Machine-learning estimates, not calculations

formula & method & remark & ideal work of separation (W$_{sep}$) [J/m²] \\
\hline
ScSi (111) grown on InTe (110) & ML-r²SCAN+rVV10 & - & 1.31 \\
La$_2$TiO$_5$ (001) grown on ZnSe (110) & ML-r²SCAN+rVV10 & - & 1.21 \\
PtTe (0001) grown on SnSe (100) (Pnma) & ML-r²SCAN+rVV10 & this method failed a lab check: work of separation & 0.44 \\
Nb$_3$Ge (110) grown on RbH (110) & ML-r²SCAN+rVV10 & this method failed a lab check: work of separation & 1.03 \\
ZrTe (10$\bar{1}$0) grown on RbTmO$_2$ (10$\bar{1}$4) & ML-r²SCAN+rVV10 & this method failed a lab check: work of separation & 0.39 \\
I41/a BaMoO4(101) on R3m InSe(0001) & ML-r²SCAN+rVV10 & - & 0.25 \\
Pt$_6$Si$_5$ (001) grown on Cd$_2$GeAs$_4$ (100) & ML-r²SCAN+rVV10 & this method failed a lab check: work of separation & 1.74 \\
MoSe$_2$ (0001) grown on Ar (111) & ML-r²SCAN+rVV10 & - & 0.14 \\
Cu (110) grown on CaAgAs (10$\bar{1}$0) & ML-r²SCAN+rVV10 & this method failed a lab check: work of separation & 2.31 \\
Re (10$\bar{1}$0) grown on c-BN (110) & ML-r²SCAN+rVV10 & this method failed a lab check: work of separation & 2.23 \\
Fm-3m Yb(111) on P63/m Nb3S4(11-20) & ML-r²SCAN+rVV10 & - & 1.78 \\
Ta$_5$Ge$_3$ (110) grown on CdBr$_2$ (0001) & ML-r²SCAN+rVV10 & this method failed a lab check: work of separation & 0.66 \\